Crystal	Symmetry	Functional	net magnetic moment μ [μB/atom]
Cd2AgPbCl8	P-1	ML-r2SCAN+rVV10	0.000